Learned estimates of DFT results

With ML-r2SCAN+rVV10, we obtain for CuSn4Te5 [I4/mmm] an ε″ (interband, 2 eV) of 41.